# Properties predicted by machine learning (not calculations)

formula & space group & method & DOS at the Fermi level [per eV per atom] \\
\hline
PdIr$_{2}$Ti$_{3}$ & P4/mmm, No. 123 & ML-r²SCAN & 0.8 \\